Values estimated by a neural network for materials that may not exist (not first-principles results)

Task: estimate the ML-r2SCAN+rVV10 result for HgSeS3 [P3_1, no. 144] (temp. 300 K).
Answer: isotopically pure lattice thermal conductivity 0.6 W/(m K)

Task: estimate the ML-HSE06 result for Sr7Ti2Nb4O21 [R-3m, no. 166].
Answer: electronic permittivity 4.6

Task: estimate the ML-r2SCAN+U result for SrRu3O7 [Pnma, no. 62] (temp. 300 K).
Answer: isotopically pure lattice thermal conductivity 7 W/(m K)

Task: estimate the ML-r²SCAN result for GaPdIn4 [Cmcm].
Answer: plasma frequency 5.8 eV

Q: What does ML-r2SCAN+rVV10 with HSE06 band edges give for P63/mmc Ta2AlC(0001) on Fm-3m BaF2(110) (remark: this method failed a lab check)?
A: The electron barrier is 2.1 eV.

Q: What does ML-r2SCAN with HSE06 band edges give for the hydrogen interstitial in BaGa4O7 [Pmn2_1, no. 31] (under the most favorable growth conditions for the defect) (remark: further charges may be stable)?
A: The formation energy with Fermi level in mid gap is -0.1 eV.

Task: estimate the ML model of a learned potential result for amorphous silicon tantalum oxynitride (Ta/(Si+Ta) = 0.16, N/(N+O) = 0.09).
Answer: density 3.1 g/cm³

Task: estimate the ML-r2SCAN+rVV10 result for LiSc12Bi5Pb10 [P4/mmm, no. 123].
Answer: formation energy -0.6 eV per atom

Q: What does ML-r²SCAN give for the interchange of one Pt atom and one Sb atom in Zr4Nb3SbPt8 [P-4m2, no. 115] (charge: 0)?
A: The energy to exchange two nearby atoms is 1.3 eV.

Task: estimate the ML-HSE06 result for Li3Cu(CO3)(PO4) [P2_1/m, no. 11].
Answer: estimated band gap 4.1 eV

Task: estimate the ML-r2SCAN+rVV10 with HSE06 band edges result for Cmcm InVO4(011) on P63mc MgTe(11-20).
Answer: valence offset (film less substrate) -2.7 eV

Task: estimate the ML-r²SCAN result for the LaCoNiAs2(100) surface [P4/nmm, no. 129].
Answer: surface energy 1.1 J/m²